Q: What does ML-r2SCAN+rVV10 give for C₁₅H₂₆O₃Se (space group P1)?
A: The effective mass of electrons is 6.0 m_0.

Task: estimate the ML-r2SCAN+rVV10 result for V₂H₇C₁₂NF₁₀ (space group P3).
Answer: effective mass of electrons 16.0 m_0

Q: What does ML-r2SCAN+U give for Mg3ZnLi8O16 (space group C2)?
A: The effective mass of electrons is 1.82 m_0.

Q: What does ML-r2SCAN meta-GGA give for Rb2AgRuF6 (space group C2/m)?
A: The effective mass of electrons is 19.4 m_0.

Task: estimate the ML-r2SCAN meta-GGA result for CsCl-type sodium fluoride.
Answer: effective mass of electrons 0.55 m_0

Q: What does ML-r2SCAN+rVV10 give for B₄H₈ClMnO₂ (space group P2₁2₁2₁)?
A: The effective mass of electrons is 11.0 m_0.

Q: What does ML-r2SCAN meta-GGA give for Li₅BiO₅ (space group C2/m)?
A: The effective mass of electrons is 0.62 m_0.

Q: What does ML-r2SCAN meta-GGA give for Ag₈CdAl₆TcF₃₂ (space group P1̄)?
A: The effective mass of electrons is 5.0 m_0.

Task: estimate the ML-r2SCAN+rVV10 result for Ga2SiS5 (space group R-3m).
Answer: effective mass of electrons 0.32 m_0

Q: What does ML-r2SCAN+U give for Ra₂ZrSiO₆ (space group I4/mmm)?
A: The effective mass of electrons is 0.75 m_0.

Q: What does ML-r2SCAN+rVV10 give for FrRb7Pb8F24 (space group Fmmm)?
A: The effective mass of electrons is 0.68 m_0.

Task: estimate the ML-r2SCAN+rVV10 result for tin ditelluride (space group I4̄2d).
Answer: effective mass of electrons 0.42 m_0

Task: estimate the ML-r2SCAN+rVV10 result for Si₁₄H₁₂O₄ (space group Cc).
Answer: effective mass of electrons 1.07 m_0

Task: estimate the ML-r2SCAN meta-GGA result for Na₂CaZn₂O₄ (space group C2/m).
Answer: effective mass of electrons 0.38 m_0

Task: estimate the ML-r2SCAN+rVV10 result for NaTl₂Br₃ (space group Immm).
Answer: effective mass of electrons 0.44 m_0

Task: estimate the ML-r2SCAN+rVV10 result for Ra2LaNbSe8S2 (space group C2221).
Answer: effective mass of electrons 0.71 m_0

Q: What does ML-r2SCAN meta-GGA give for BaSrLi₄F₁₂ (space group C2/c)?
A: The effective mass of electrons is 14.1 m_0.

Q: What does ML-r2SCAN+rVV10 give for Al₂ZnSn₂GeO₉ (space group I4mm)?
A: The effective mass of electrons is 0.63 m_0.

Q: What does ML-r2SCAN+rVV10 give for calcium iodide (space group Pbca)?
A: The effective mass of electrons is 1.45 m_0.

Task: estimate the ML-r2SCAN, without spin-orbit coupling, over all directions result for CuHg2VS4 (space group Cm).
Answer: effective mass of electrons 1.33 m_0

Task: estimate the ML-r2SCAN+U result for Cs₂MoCl₄F₂ (space group C2/m).
Answer: effective mass of electrons 27.7 m_0

Task: estimate the ML-r2SCAN+rVV10 result for C₂₄H₂₆N₆O₄ (space group P1̄).
Answer: effective mass of electrons 6.3 m_0

Task: estimate the ML-r2SCAN meta-GGA result for CaMgBeCdSe₄ (space group P1̄).
Answer: effective mass of electrons 0.28 m_0

Task: estimate the ML-r2SCAN+rVV10 result for C₉H₇N₅ (space group Pm3̄).
Answer: effective mass of electrons 8.3 m_0